The ML-estimated Debye temperature of MnSi₀.₉₅C₀.₀₅N₂ is generally given as 703 K.